Output of a DFT surrogate for known or invented materials (not calculations)

| Compound | Functional | Remark | Result |
|---|---|---|---|
| Mg(0001)/DyH2(111) junction | ML-r²SCAN+rVV10 | this method failed a lab check | work of separation 1.09 J/m² |
| melt-quenched amorphous As21Ge21Si7Se51 | ML-r²SCAN+D3 | a learned potential made the glass | formation energy -0.13 eV/atom |